These calculated values have been blurred a little, so none is exact.

For Al incorporated on the Ga sublattice at the InAs-on-GaSb(001) interface (1.33×10¹⁴ per cm²), the approximate DFT-r2SCAN energy for Ga-site substitution in the GaSb interior with respect to the main interfacial site is about 0.0 eV.
Approximate r2SCAN+rVV10 with HSE06 band edges predicts the φBn for monolayer PdSe2 on TaN(100) (remark: the sheet didn't stay whole; this method failed a lab check: a barrier's change between two contacts, against spectra) to be 0.58 eV.
If approximate DFT-HSE06 is used for the In0.5Ga0.5As/InP(001) heterojunction with an interfacial Cl interstitial (1.43×10¹⁴ per cm²) (remark: a nearly equal site gives another shift), the resulting segregation energy from bulk In0.5Ga0.5As is 0.12 eV.
Method: approximate r2SCAN+rVV10 with HSE06 band edges; property: hole barrier from AlN into Sr2Ge; structure: orthorhombic Sr2Ge(100) with a hexagonal AlN(10-10) overlayer; value: -3.42 eV.
Approximate DFT-HSE06 predicts the Em (3D) for Sn migration by the interstitial mechanism in LiTaO3 (R3c, rhombohedral, charge +2) to be 3.59 eV.
This section concerns the complex formed by Re incorporated on the Mo sublattice and a Mo vacancy in 2H-molybdenum disulfide, whose charge-state transition level (0/1-) referenced to the VBM in approximate DFT-HSE06 is 0.66 eV.
